Machine-learning estimates, not calculations

## P63/mmc Tm(0001) on Pm-3m ScPt3(111)
ML-r2SCAN+rVV10 results
ideal work of separation (W_sep): 4.11 J/m2

## tetragonal FeNi(101) grown on tetragonal TbVO₄(110)
ML-r2SCAN+rVV10 results
remark: this method failed a lab check: work of separation
ideal work of separation (W_sep): 1.57 J/m2